Machine-learning estimates, not calculations

Task: estimate the surrogate HSE06 result for P-site Se with an adjacent P vacancy with charge -2 in InP (F-43m) (zinc-blende).
Answer: migration enthalpy 2.42 eV

Q: What does estimated r2SCAN give for vacancy-mediated Pd diffusion in NiSi2 (Fm-3m) (fluorite-type, on Si's site, paired with a vacancy of Si)?
A: The migration enthalpy is 1.87 eV.

Task: estimate the ML-estimated r2SCAN meta-GGA result for vanadium migration by the interstitial mechanism in Cu2O (Pn-3m) (cuprite, charge +3).
Answer: migration barrier 0.79 eV

Q: What does estimated HSE06 give for Ca in interstitial configuration carrying total charge +2 in BN (zinc-blende)?
A: The diffusion barrier is 1.8 eV.

Task: estimate the ML-r2SCAN result for vacancy-mediated rhenium diffusion in In2O3 (Ia-3) (bixbyite, on In's site, paired with a vacancy of In, charge -4).
Answer: long-range migration barrier 2.53 eV

Q: What does estimated r2SCAN give for Br migration by the vacancy mechanism in Ir (Fm-3m) (fcc, on Ir's site, paired with a vacancy of Ir)?
A: The migration barrier is 1.98 eV.

Q: What does surrogate r2SCAN give for interstitial Ti carrying total charge 0 in 4H-SiC?
A: The migration enthalpy is 2.7 eV.

Q: What does surrogate HSE06 give for the interstitial Ta atom with charge +1 in LaAlO3 (rhombohedral)?
A: The diffusion barrier is 1.51 eV.

Task: estimate the ML-estimated HSE06 result for Sb on interstitial sites in the +3 charge state in rock-salt MgO.
Answer: kinetic barrier to long-range diffusion 2.26 eV

Task: estimate the ML-estimated HSE06 result for P migration by the vacancy mechanism in BeO (P63mc) (wurtzite, on O's site, paired with a vacancy of O, charge +1).
Answer: migration enthalpy 3.05 eV

Task: estimate the ML-estimated HSE06 result for Cd interstitial carrying total charge +2 in Y2O3 (Ia-3) (bixbyite).
Answer: hopping barrier for long-range diffusion 1 eV

Q: What does ML-r2SCAN give for Mg_int with charge 0 in ZrO2 (P21/c) (monoclinic)?
A: The migration energy is 2.18 eV.

Q: What does surrogate HSE06 give for Zr_int^0 in Sc2O3 (Ia-3) (bixbyite)?
A: The rate-limiting migration barrier is 1.96 eV.

Task: estimate the surrogate r2SCAN result for migration of interstitial C in Si2N2O (Cmc21) (orthorhombic, charge -2).
Answer: migration barrier 1.26 eV

Task: estimate the surrogate HSE06 result for C on the Ga site paired with a Ga vacancy, q = -2 in Ga2O3 (C2/m) (β-phase).
Answer: kinetic barrier to long-range diffusion 3.12 eV

Task: estimate the ML-predicted r2SCAN result for B hopping via vacancies in ZnO (P63mc) (wurtzite, on Zn's site, paired with a vacancy of Zn, charge -1).
Answer: kinetic barrier to long-range diffusion 2.03 eV

Q: What does estimated r2SCAN give for Se on interstitial sites, q = 0 in diamond?
A: The migration energy is 4.87 eV.

Q: What does ML-r2SCAN give for Y atom at an interstitial site, q = +1 in HfZrO4 (Pc) (ordered ferroelectric)?
A: The rate-limiting migration barrier is 1.9 eV.

Task: estimate the surrogate r2SCAN result for diffusing Au interstitials, q = +3 in HfSiO4 (zircon-type).
Answer: activation energy for migration 0.9 eV

Q: What does ML-r2SCAN give for S_Si bound to a nearest-neighbour Si vacancy in orthorhombic NiSi?
A: The activation energy for migration is 1.47 eV.

Task: estimate the ML-estimated r2SCAN result for Pt interstitial carrying total charge 0 in GaP (F-43m) (zinc-blende).
Answer: migration energy 0.7 eV

Task: estimate the ML-r2SCAN result for Pt_C–V_C pair in TiC (Fm-3m) (rock-salt).
Answer: migration barrier 4.92 eV

Q: What does ML-r2SCAN give for Fe(i)^+1 in ZnSe (F-43m) (zinc-blende)?
A: The activation energy for migration is 0.37 eV.

Task: estimate the estimated r2SCAN result for interstitial Fe [+2] in HfO2 (Pca21) (polar orthorhombic).
Answer: energy barrier for diffusion (excluding formation) 2.73 eV